Within ML-DFT (r2SCAN), a LuSi contact to ZnTe(110) is found to have a specific interface energy γ$_{i}$ of 0.07 J m⁻².
Within ML-DFT (r2SCAN), a VRh$_{3}$ contact to AlGaN$_{2}$(10$\bar{1}$0) is found to have a specific interface energy γ$_{i}$ of 2.02 J m⁻².
Within ML-DFT (r2SCAN), ErH2 on AlN(000-1) is found to have a specific interface energy γ$_{i}$ of 1.75 J m⁻².
Within ML-DFT (r2SCAN), a Rh$_{3}$Se$_{8}$ contact to AlGaSb$_{2}$(001) is found to have a specific interface energy γ$_{i}$ of 0.17 J m⁻².